* Co(0001)/bixbyite-type Sc2O3(110): ML-r²SCAN+rVV10 with HSE06 band edges n-type Schottky barrier 2.24 eV
* Ni(111)/orthorhombic perovskite-type LaInO3(010): ML-r²SCAN+rVV10 with HSE06 band edges n-type Schottky barrier 1.99 eV
* Au(111)/GeO2(110) (rutile type): ML-r²SCAN+rVV10 with HSE06 band edges n-type Schottky barrier 0.44 eV
* Li(110)/wolframite-type MgWO4(−111): ML-r²SCAN+rVV10 with HSE06 band edges n-type Schottky barrier 0.39 eV